crystal	space group	system	method	remark	result
Fm-3m LiF(100) on F-43m InP(100), fit 2	-	-	ML-r2SCAN+rVV10	this method failed a lab check	work of separation 0.34 J/m2
C20H36Cl2PtN12O8	P-1	-	ML-HSE06 hybrid DFT	-	estimated bandgap energy 3.73 eV
Ga2Cu2TeSe3	C2	N_Te defect	ML-HSE06 hybrid DFT	further charges may be stable	(0/−) CTL above the VBM 0.02 eV
amorphous Cu36Zr31B33 alloy	-	-	ML-r2SCAN meta-GGA	a learned potential made the glass; the modulus is about 15% above a fully relaxed glass's	tensile modulus 141 GPa
Al2TlSiAgSnO8	Cm	-	ML-r2SCAN+U	-	bulk modulus B 76 GPa
Tm3FeSi3	C2/m	Fe and Si on each other's sites, charge: 0	ML-r2SCAN meta-GGA	-	ΔE for site exchange of a nearby atom pair 1.84 eV
InP/AlAs0.3125Sb0.6875 on InP(001)	-	-	ML-HSE06 with spin–orbit coupling	this method failed a lab check	conduction band discontinuity ΔEc (positive if higher in AlAs0.3125Sb0.6875) 0.61 eV
Ba4Zn3Ge5	P-6m2	-	ML-r2SCAN meta-GGA	-	bulk modulus B 46.6 GPa
interface between ScNiGa2 and Si(001), with Be segregation	-	-	ML-r2SCAN meta-GGA	-	interface energy E_int 0.79 J/m2
CoAl(110) bonded to Ta3N5(011) (pseudobrookite type)	-	-	ML-r2SCAN+rVV10	this method failed a lab check	work of separation 1.76 J/m2
PtIBr	R-3m	-	ML-HSE06 with spin-orbit coupling where it matters, averaged at 300 K	-	average hole effective mass (HSE06) 1.45 m₀
a-(SiO2)0.718(Sc2O3)0.282	-	-	ML-r2SCAN meta-GGA	a learned potential made the glass	energy of formation per atom -3.22 eV atom⁻¹
InGaAs (In fraction 0.875)/ZnS interface (substrate: InP(001))	-	-	ML-HSE06 with spin–orbit coupling	this method failed a lab check	valence band discontinuity ΔEv (positive if higher in In0.875Ga0.125As) 1.12 eV
a-La0.41Si0.34Y0.17Ta0.08OxNy (N/(N+O) = 0.31)	-	-	an ML model of a learned potential	-	mass density 5.36 g/cc
a-Si7Te85Se8	-	-	an ML model of a learned potential	-	mass density 5.42 g/cc
germanium disulfide	Fdd2	N_S defect	ML-DD-RSH-CAM	further charges may be stable	(0/−) CTL above the VBM 1.87 eV